Surrogate-model predictions

BAs, Zr_B–V_B pair, q = -2, zinc-blende
functional: ML-predicted r2SCAN
rate-limiting migration barrier: 3.82 eV

WS2, F(i), q = +1, bulk 2H
functional: ML-predicted r2SCAN
migration barrier: 1 eV

SrTiO3 (I4/mcm), interstitial W atoms, q = +4, tetragonal
functional: ML-HSE06
rate-limiting migration barrier: 2.82 eV

bulk 2H-WSe2, interstitially diffusing Sn [0]
functional: surrogate HSE06
kinetic barrier to long-range diffusion: 1.22 eV

LaAlO3 (R-3c), interstitial W atom, q = +4, rhombohedral
functional: ML-r2SCAN
kinetic barrier to long-range diffusion: 3.22 eV

4H-SiC, Ta in interstitial configuration, q = +1
functional: surrogate HSE06
kinetic barrier to long-range diffusion: 2.43 eV

HfSiO4 (I41/amd), S interstitial in charge state 0, zircon-type
functional: surrogate HSE06
kinetic barrier to long-range diffusion: 0.52 eV

La2O3, +2 state of Sn_i, hexagonal
functional: ML-predicted r2SCAN
long-range migration barrier: 1.44 eV